Surrogate-model predictions

compound  theory  remark  W_sep [J/m^2]
molybdenum (111) on an aluminum phosphide (110) substrate  ML-predicted r2SCAN+rVV10  this method failed a lab check: work of separation  2.6
P4/mbm YB4(001) on P-3m1 Ta2C(10-10)  ML-predicted r2SCAN+rVV10  -  5.4
dititanium nitride (210) on a zirconium (101̄0) substrate  ML-predicted r2SCAN+rVV10  -  3.9
CuAu (101) bonded to C49-type titanium disilicide (001)  ML-predicted r2SCAN+rVV10  this method has passed no lab check, and failed one on pairs that react  2.6
diplatinum silicide (101) on a HfW₂ (111) substrate  ML-predicted r2SCAN+rVV10  -  4.4
ScPdSb (100) on a RbNdSe₂ (101̄4) substrate  ML-predicted r2SCAN+rVV10  -  1.1
nickel arsenide (101̄0) on a Ta₅N₆ (0001) substrate  ML-predicted r2SCAN+rVV10  -  2.3
cubic strontium zirconate (110) on a BaMg₂Sb₂ (0001) substrate  ML-predicted r2SCAN+rVV10  -  1
diyttrium carbide (0001) on a cadmium metaarsenate (101̄1) substrate  ML-predicted r2SCAN+rVV10  this method failed a lab check: work of separation  4.6
zinc aluminum selenide (001) on a Ga₂AsP (001) [zincblende (100)] substrate  ML-predicted r2SCAN+rVV10  -  1.9
niobium arsenide (103) on a nickel monoboride (110) substrate  ML-predicted r2SCAN+rVV10  -  2.5
SrMg₂As₂ (0001) on a magnesium hydride (100) substrate  ML-predicted r2SCAN+rVV10  -  0.5
silicon (100) on a BST50 (100) [perovskite (110)] substrate  ML-predicted r2SCAN+rVV10  -  1.6
P-3m1 BaMg2As2(0001) on R-3m LaCuO2(11-20)  ML-predicted r2SCAN+rVV10  -  0.9
zirconium monogermanide (001) on a diniobium carbide (100) substrate  ML-predicted r2SCAN+rVV10  -  2.9
Pm-3m ThRh3(110) on I4/mcm W5Si3(110)  ML-predicted r2SCAN+rVV10  -  5.1